Estimates, from a fitted model

Columns: ML-estimated bandgap [eV]; ML-estimated melting point [kelvins]
Rb1.2Cs0.8VAuS4 1.81, 988
P212121 Na2CuSn3Se8 1.31, 808
Tl1.94Cs0.06TeI6 1.45, 677
CaN1.84W0.16 2.38, 1412
Sr2Zn0.6Cd0.4Sn2S7 2.62, 1263
LiCs2FeBr6 1.84, 758
Sr0.25Ca0.75O 6.22, 2719
AlAgS2O8 5.69, 924
AgP0.5Sb0.5S2 2.15, 831
KRb2EuF6 4.74, 1226
SrPt(PS4)2 2.00, 1025
Cs3Se2 1.86, 908
Rh2Se3 0.53, 1376
Sc2TeCl4 2.53, 1015
Pna21 Ca2BrN 3.05, 1655
InAs0.31P0.69 1.08, 1240
Cd4Nb1.9I0.1O9 3.59, 1666
I41/amd YCuO4 1.74, 1565
Ca2WO5 3.91, 1910
Sr8.007Ge2.023Si0.02Bi7.949Se24 0.71, 1206
Ce0.5Gd0.5N 0.99, 2482
Ge0.85Pt0.15O2 (No. 136) 3.55, 1487
I4/mmm Ba0.4Sr1.6TiO4 3.57, 2030
O0.01N0.99 7.51, 71.3
KPPbSe4 1.92, 853
NaCu2.9Ag0.1TiS4 (No. 215) 2.15, 1212
KSn0.41Ba0.59Br3 3.48, 771
ScTl0.8Na0.2Se2 1.11, 1470
Ba2InTe4 1.10, 1230
NaMgP 1.88, 1365
Cs3NbS3.79Se0.21 3.06, 1174
CuIn0.93Al0.07S2 1.56, 1338